Compound	Space group	System	Method	Surface energy [J/m^2]
AgAs2GaIn2S2(114)	P-4m2, no. 115	-	ML-r2SCAN+rVV10	0.64
Ac5CoO16Sb3(112)	P-1, no. 2	-	ML-r2SCAN+U	1.08
Bi4ZrN5	P42/mcm	(201) surface	ML-r2SCAN	0.25
BrH2O2Y(100)	P21/c, no. 14	-	ML-r2SCAN+rVV10	0.39
IrNa5O6(20-1)	C2/m, no. 12	-	ML-r2SCAN	0.61
Al3C4Sc(100)	Pm-3m, no. 221	-	ML-LDA	1.29
CoSb2Te5(20-3)	C2/m, no. 12	-	ML-r2SCAN+rVV10	0.29
AlFeTiV(100)	F-43m, no. 216	-	ML-r2SCAN	2.40